Surrogate-model predictions

## Pm-3m HoRh(110)/Ccce AuSn4(010)
estimated r2SCAN+rVV10 results
work of interfacial separation: 2.05 J/m^2

## Im-3m Ir3Ge7(110)/P-4m2 InGaSb2(100) [zincblende (110)]
estimated r2SCAN+rVV10 results
remark: this method failed a lab check: work of separation
work of interfacial separation: 1.44 J/m^2

## Pnma IrSi(101) on Imm2 Cu2SnTe3(010)
estimated r2SCAN+rVV10 results
work of interfacial separation: 1.2 J/m^2

## Cmcm HfGe2(010)/Fm-3m Ar(111)
estimated r2SCAN+rVV10 results
remark: this method failed a lab check: work of separation
work of interfacial separation: 0.23 J/m^2

## Fm-3m Fe3Al(110)/Pm-3m TlBr(110)
estimated r2SCAN+rVV10 results
remark: this method failed a lab check: work of separation
work of interfacial separation: 0.94 J/m^2

## P4_2/mnm MoO2(101)/P4/mbm Hf3Ge2(110)
estimated r2SCAN+rVV10 results
work of interfacial separation: 3.62 J/m^2

## Cmcm HfSi2(021) on R-3m RbHoS2(10-14)
estimated r2SCAN+rVV10 results
remark: this method failed a lab check: work of separation
work of interfacial separation: 0.7 J/m^2

## Al3Sc(111) on ZrSiO4(101) (zircon structure)
estimated r2SCAN+rVV10 results
remark: this method failed a lab check: a work of adhesion's change between two substrates
work of separation (WoS): 1.29 J/m^2

## Fm-3m Co(111)/I4/mcm Ta2Si(211)
estimated r2SCAN+rVV10 results
work of interfacial separation: 4.52 J/m^2

## Fm-3m ThN(111) on P42/mnm RuO2(100)
estimated r2SCAN+rVV10 results
work of interfacial separation: 6.24 J/m^2

## P6_3/mmc Co(10-10)/Fm-3m Ag(111)
estimated r2SCAN+rVV10 results
work of interfacial separation: 2.77 J/m^2

## I4/mcm CuAl2(211) on P4/mmm MnIr(110)
estimated r2SCAN+rVV10 results
work of interfacial separation: 4.01 J/m^2

## Pm-3m RuAl(100) on I4/mmm Bi2O2Se(101)
estimated r2SCAN+rVV10 results
remark: this method failed a lab check: work of separation
work of interfacial separation: 2.5 J/m^2

## P4/nmm HfSiS(001)/P6_3/mmc CaIn2P2(0001)
estimated r2SCAN+rVV10 results
remark: this method failed a lab check: work of separation
work of interfacial separation: 0.92 J/m^2

## P6_3/mmc Re(0001)/I-42d CuInSe2(101)
estimated r2SCAN+rVV10 results
remark: this method failed a lab check: work of separation
work of interfacial separation: 1.78 J/m^2

## Pt(001) bonded to Ti-terminated Ti2GaC(0001)
estimated r2SCAN+rVV10 results
remark: this method has passed no lab check, and failed one on pairs that react
work of separation (WoS): 6.73 J/m^2